These calculated values have been blurred a little, so none is exact

Calculations on the Ge–Li complex (Ge_Ga–Li_Ga) in wurtzite GaN with approximate HSE yield a binding energy ((Ge_Ga-Li_Ga)′ from Ge_Ga• + Li_Ga′′, energy released on pairing) of 0.99 eV.